Surrogate-model predictions

1. Pb(001) bonded to W-ended W2B(001) (CuAl2 type): ML-r2SCAN+rVV10 (remark: this method has passed no lab check, and failed one on pairs that react) work of separation 2.22 J/m²
2. Pm-3m LiTl(110)/Immm Nb3B4(001) interface: ML-r2SCAN+rVV10 work of separation 2.3 J/m²
3. Fm-3m PtSn2(110)/R3m NiS(11-20) interface: ML-r2SCAN+rVV10 work of separation 1.07 J/m²
4. P-6m2 LiPd(10-11)/Fm-3m Pb(111) interface: ML-r2SCAN+rVV10 work of separation 1.65 J/m²
5. Mg(0001) bonded to RuO2(101) (rutile type): ML-r2SCAN+rVV10 (remark: this method has passed no lab check, and failed one on pairs that react) work of separation 3.17 J/m²
6. Pbam Ru5Si3(010)/P-3m1 Pr2O2S(0001) interface: ML-r2SCAN+rVV10 (remark: this method failed a lab check: work of separation) work of separation 1.44 J/m²
7. RuAl(110) bonded to NiGe(111) (MnP type): ML-r2SCAN+rVV10 (remark: this method has passed no lab check, and failed one on pairs that react) work of separation 3.7 J/m²
8. R-3m RbLaSe2(10-14)/Fd-3m C(110) interface: ML-r2SCAN+rVV10 work of separation 0.81 J/m²
9. P4/mmm FePt(101)/P6/mmm ScB2(11-20) interface: ML-r2SCAN+rVV10 work of separation 3.67 J/m²
10. I4_1/amd YSi2(001)/Fddd TiSi2(001) interface: ML-r2SCAN+rVV10 work of separation 2.37 J/m²
11. Fd-3m LuRh2(110)/I-4 Cu2ZnSnS4(001) interface: ML-r2SCAN+rVV10 (remark: this method failed a lab check: work of separation) work of separation 2.56 J/m²
12. P6/mmm MgB2(10-11)/Fd-3m LiGa(111) interface: ML-r2SCAN+rVV10 work of separation 1.41 J/m²
13. P-4m2 AlInP2(112) [zincblende (110)]/R-3m NaLuS2(10-14) interface: ML-r2SCAN+rVV10 work of separation 0.71 J/m²
14. Pd(111) on N-ended TaN(0001) (tungsten carbide structure): ML-r2SCAN+rVV10 (remark: this method has passed no lab check, and failed one on pairs that react) work of separation 2.51 J/m²
15. Pmmn CuTe(001)/Fd-3m Ge(110) interface: ML-r2SCAN+rVV10 (remark: this method failed a lab check: work of separation) work of separation 0.43 J/m²
16. Rh(111) bonded to InTaO4(−111) (wolframite type): ML-r2SCAN+rVV10 (remark: this method failed a lab check: a work of adhesion's change between two substrates) work of separation 1.47 J/m²